Machine-learning estimates, not calculations

We ran ML-r2SCAN+rVV10 on Fd-3m LuIr2(110) on P63/mmc Hf(0001) and found that its W_sep is 5.3 J/m2.
When rhombohedral NiS(11-20) with a tetragonal Pt3Ge(211) overlayer is calculated with ML-r2SCAN+rVV10, the W_sep is 1.9 J/m2.
We ran ML-r2SCAN+rVV10 on cubic Si(100) with an orthorhombic YCuS2(100) overlayer and found that its W_sep is 1.2 J/m2.
When orthorhombic FeAl6(100) with a hexagonal Ni3N(10-11) overlayer is calculated with ML-r2SCAN+rVV10, the W_sep is 4.4 J/m2.
When I4/mmm Sr4As2O(001) on I-42d ZnSnP2(100) is calculated with ML-r2SCAN+rVV10, the W_sep is 0.9 J/m2.
When orthorhombic NiB(110) with a hexagonal MoN(10-11) overlayer is calculated with ML-r2SCAN+rVV10, the W_sep is 3.7 J/m2.
When cubic NdPdBi(110) with a tetragonal SrS2(112) overlayer is calculated with ML-r2SCAN+rVV10, the W_sep is 1.3 J/m2.
When rhombohedral Ba2BiSbO6(01-12) with a tetragonal CoPt(001) overlayer is calculated with ML-r2SCAN+rVV10 (remark: this method failed a lab check: work of separation), the W_sep is 0.8 J/m2.
When P4/mmm MnIr(110) on C2/c GdNbO4(010) is calculated with ML-r2SCAN+rVV10 (remark: this method failed a lab check: work of separation), the W_sep is 1.6 J/m2.
When tetragonal CuGaS2(101) with a cubic CuS2(110) overlayer is calculated with ML-r2SCAN+rVV10 (remark: this method failed a lab check: work of separation), the W_sep is 0.9 J/m2.
When cubic NaI(100) with a trigonal IrGe4(0001) overlayer is calculated with ML-r2SCAN+rVV10 (remark: this method failed a lab check: work of separation), the W_sep is 0.3 J/m2.
When orthorhombic SrRuO3(010) with a hexagonal Lu(10-10) overlayer is calculated with ML-r2SCAN+rVV10, the W_sep is 5.6 J/m2.
When cubic GaN(111)A with a hexagonal SrPd5(10-10) overlayer is calculated with ML-r2SCAN+rVV10 (remark: this method failed a lab check: work of separation), the W_sep is 3.5 J/m2.
We ran ML-r2SCAN+rVV10 on rhombohedral InBO3(10-14) with an orthorhombic GeF2(100) overlayer and found that its W_sep is 0.8 J/m2.
We ran ML-r2SCAN+rVV10 on orthorhombic SiS2(100) with a tetragonal TiSb2(110) overlayer (remark: this method failed a lab check: work of separation) and found that its W_sep is 0.4 J/m2.
When cubic CsPbBr3(110) with a rhombohedral NaHF2(01-12) overlayer is calculated with ML-r2SCAN+rVV10, the W_sep is 0.3 J/m2.
When P6/mmm TaB2(10-11) on Pm-3m Cu3Au(111) is calculated with ML-r2SCAN+rVV10, the W_sep is 2.7 J/m2.
We ran ML-r2SCAN+rVV10 on cubic HoAuSn(110) with a hexagonal FeSn(0001) overlayer (remark: this method failed a lab check: work of separation) and found that its W_sep is 2.4 J/m2.
When cubic CuI(111)B with a cubic HoRh(111) overlayer is calculated with ML-r2SCAN+rVV10 (remark: this method failed a lab check: work of separation), the W_sep is 1.6 J/m2.
We ran ML-r2SCAN+rVV10 on P3121 Te(10-10) on Fddd Sc2S3(001) and found that its W_sep is 0.4 J/m2.
We ran ML-r2SCAN+rVV10 on the Cu(001)/Mo2C(110) interface (remark: this method has passed no lab check, and failed one on pairs that react) and found that its W_sep is 3.4 J/m2.
We ran ML-r2SCAN+rVV10 on the Mo(110)/Ta2O5(111) interface (remark: this method failed a lab check: a work of adhesion's change between two substrates) and found that its W_sep is 1.9 J/m2.
When Pnma TiSi(110) on Fm-3m KH(100) is calculated with ML-r2SCAN+rVV10 (remark: this method failed a lab check: work of separation), the W_sep is 1 J/m2.
We ran ML-r2SCAN+rVV10 on P42/mnm SnO2(110) on Fm-3m Rb2PtCl6(110) and found that its W_sep is 0.4 J/m2.